In place of calculations or measurements, all entries below give a machine-learned model's estimate of what the named method would yield. Some random noise has been added.

The ML-estimated HSE06 functional places the neutral complex binding energy for the V_O defect paired with the Mg-on-Be substitution at nearest-neighbour distance in wurtzite BeO at 0.25 eV.
ML-estimated HSE06 neutral-pair binding energy (positive when the pair is more stable than its separate neutral parts) for Ba on the Zr sublattice in the first coordination shell of the Na interstitial in ZrSiO4 (I41/amd): 6.3 eV.
Applied to the nearest-neighbour pair of Nb substituting for Hf and an interstitial Au atom in HfSiO4 (I41/amd), ML-estimated HSE06 gives the pairing energy (isolated neutral defects minus neutral pair, positive if bound) as 3.51 eV.
With ML-estimated r2SCAN+rVV10, the film-substrate work of separation (including relaxation, with the impurity remaining on the surface where it is more stable) for the Ti(0001)/NbO(110) (niobium monoxide structure) boundary decorated with a sheet density of 5.3e14 Ti atoms per cm² (remark: this method has passed no lab check, and failed one on pairs that react) is 4.6 J/m².
Applied to the nearest-neighbour configuration of one O atom in an interstitial position and substitutional N on the O site in InGaZnO4 (P2/m), ML-estimated HSE06 gives the binding energy (drop in energy from two distant neutral defects to one neutral pair) as 1.31 eV.
ML-estimated HSE06 predicts the neutral-pair binding energy (positive when the pair is more stable than its separate neutral parts) for a defect pair in SiGe, ordered as zinc blende (the real alloy is random) with one Zn atom in an interstitial position next to an interstitial Ta atom to be 1.15 eV.
Within ML-estimated HSE06, the interstitial trapping energy (energy before capture minus energy after, neutral charge states throughout) for silicon containing the B_i defect attached to the Bi2V cluster comes to 5.30 eV.
